a-Al0.85Mg0.15O0.727N0.465 was studied in ML-DFT (r2SCAN) (remark: a learned potential made the glass), where its static dielectric constant equals 9.
Within ML-DFT (r2SCAN), amorphous SiO2/HfO2 with a mixed-oxide dipole layer (75% Cs, 25% Eu) (remark: a learned potential made the glass; this method failed a lab check; the HfO2 is largely crystalline) is found to have a change in threshold voltage of -1.87 V.
Within ML-r2SCAN with HSE06 band edges, Ge(100) covered by TaCr2 (remark: this method failed a lab check) is found to have an n-SBH of 0.5 eV.
amorphous Bi97H3 at 2.243 g/cm³ was studied in ML-DFT (r2SCAN) (remark: a learned potential made the glass), where its static dielectric constant equals 28.
Within ML-DFT (r2SCAN), diamond(111) covered by Zr3Ir is found to have an areal energy density of the interface of 2.5 J/m2.
Within ML-r2SCAN+rVV10, rock salt-type SrO(001) with a K(110) overlayer (remark: this method failed a lab check) is found to have an ideal work of separation (W_sep) of 0.2 J/m2.
Within ML-r2SCAN+rVV10, PbMgIn4Al4F30 (P-1) is found to have a mh* of 16 m0.
Within ML-DFT (r2SCAN), the (0001) face of ScMo(PO4)3 (R-3) is found to have an E_vac − E_VBM of 8.2 eV.
Within ML-RPBE, the (11-2) surface of TaV5C4 (C2/m) is found to have a DFT-RPBE adsorption energy E_ads of O of -2.3 eV.
Ra2EuY6O12 (R-3) was studied in ML-hybrid DFT (HSE06), where its predicted energy band gap equals 1.4 eV.
LaCuO2(01-12) contacted by In(101) was studied in ML-r2SCAN+rVV10 with HSE06 band edges (remark: this method failed a lab check), where its n-SBH equals 1.4 eV.
Within ML-r2SCAN+rVV10, a two-layer NiS2 slab (remark: this method failed a lab check) is found to have an interfacial work of separation of 0.45 J/m2.
amorphous Al82Ta18 oxide was studied in ML-r2SCAN+rVV10 (remark: a learned potential made the glass), where its modulus of elasticity equals 148 GPa.
Within ML-hybrid DFT (HSE06), TiCr2Ga3Ni6O24 (Immm) is found to have a predicted energy band gap of 0.8 eV.
F-43m CdS(110) on I-42d CuGaSe2(110) was studied in ML-r2SCAN+rVV10 with HSE06 band edges, where its barrier height for holes going from CdS to CuGaSe2 equals -1.2 eV.
Within ML-DFT (r2SCAN), Ca3IrO5 (Amm2) is found to have an enthalpy of formation of -2.4 eV per atom.